Machine-learning estimates, not calculations

formula & functional & remark & W_sep [J/m²] \\
\hline
P63/mmc Ru(0001) on R-3m NiBr2(0001) & ML-estimated r2SCAN+rVV10 & this method failed a lab check: work of separation & 0.5 \\
TiSb2(110) with a ThTe(110) overlayer & ML-estimated r2SCAN+rVV10 & - & 1.5 \\
SrZnO2(001) with a Cu2SnTe3(101) overlayer & ML-estimated r2SCAN+rVV10 & this method failed a lab check: work of separation & 0.8 \\
Pm-3m MgAg(110) on I-42d MgGeP2(110) & ML-estimated r2SCAN+rVV10 & this method failed a lab check: work of separation & 1.3 \\
LaH2(111) with an Au(111) overlayer & ML-estimated r2SCAN+rVV10 & - & 2.3 \\
IrSi(101) with a Ti3B4(001) overlayer & ML-estimated r2SCAN+rVV10 & - & 3.8 \\
HfPdSn(100) with a BiOBr(001) overlayer & ML-estimated r2SCAN+rVV10 & - & 0.7 \\
Os(10-10) with a Ni(110) overlayer & ML-estimated r2SCAN+rVV10 & - & 4.5 \\
C2/m Ga2O3(100) on I4/m Ba2CaWO6(001) & ML-estimated r2SCAN+rVV10 & - & 1.4 \\
P3m1 CuScS2(11-20) on Pnma SrZnO2(001) & ML-estimated r2SCAN+rVV10 & - & 1.8 \\
AuI(001) with a NiB(010) overlayer & ML-estimated r2SCAN+rVV10 & this method failed a lab check: work of separation & 0.6 \\
Cs(100) with a MnPd(001) overlayer & ML-estimated r2SCAN+rVV10 & - & 1.1 \\
NbP(103) with a TaTe4(110) overlayer & ML-estimated r2SCAN+rVV10 & - & 0.7 \\
P-3m1 La2O3(0001) on Ibam Ba2ZnSb2(110) & ML-estimated r2SCAN+rVV10 & - & 0.6 \\
SiS2(010) with a Sr2Sn(001) overlayer & ML-estimated r2SCAN+rVV10 & - & 0.5 \\
WSi2(001) with a Cu(111) overlayer & ML-estimated r2SCAN+rVV10 & - & 3.4 \\
Pnma Ni3B(010) on Pbam Ca2SnO4(111) & ML-estimated r2SCAN+rVV10 & this method failed a lab check: work of separation & 1.8 \\
InAs(110) with a tetragonal GeO2(110) overlayer & ML-estimated r2SCAN+rVV10 & - & 0.9 \\
P63/mcm Y5Ge3(10-10) on Pnma LaAsTe(101) & ML-estimated r2SCAN+rVV10 & this method failed a lab check: work of separation & 1.4 \\
CaGeN2(110) with a Mn2Au(001) overlayer & ML-estimated r2SCAN+rVV10 & this method failed a lab check: work of separation & 2.2 \\
P42/mnm MgH2(110) on Ibam SiSe2(010) & ML-estimated r2SCAN+rVV10 & - & 0.2 \\
Pm-3m PdCu3(111) on Cmcm CaAg(010) & ML-estimated r2SCAN+rVV10 & - & 2.3 \\
K(110)/SiO2(0001) (quartz type) interface & ML-estimated r2SCAN+rVV10 & this method failed a lab check: a work of adhesion's change between two substrates & 0.4 \\
ZrC(100) with a SrAg5(0001) overlayer & ML-estimated r2SCAN+rVV10 & - & 1.5 \\
HgIn(11-20) with an YRh2(100) overlayer & ML-estimated r2SCAN+rVV10 & - & 2.9 \\
Cu3Au(111)/tugarinovite-type MoO2(010) interface & ML-estimated r2SCAN+rVV10 & this method has passed no lab check, and failed one on pairs that react & 1.1 \\
ScRh3(100) with a CuS2(100) overlayer & ML-estimated r2SCAN+rVV10 & - & 3.1 \\
Pnnm NiSb2(010) on Fm-3m Li2S(111) & ML-estimated r2SCAN+rVV10 & this method failed a lab check: work of separation & 0.3 \\
CaGeN2(001) with a Cr5B3(001) overlayer & ML-estimated r2SCAN+rVV10 & this method failed a lab check: work of separation & 3.9 \\
Pm-3m BaMoO3(100) on I4/mmm Mn2Au(110) & ML-estimated r2SCAN+rVV10 & - & 2 \\
AuSn4(110) with a RhTe(10-10) overlayer & ML-estimated r2SCAN+rVV10 & - & 1 \\
P6/mmm VB2(10-12) on Fm-3m InTe(110) & ML-estimated r2SCAN+rVV10 & - & 2.1 \\